Surrogate-model predictions for known or invented materials (not calculations)

ML-HSE06 gives C13H11NSSe (space group P-1) a static dielectric constant of 4.11.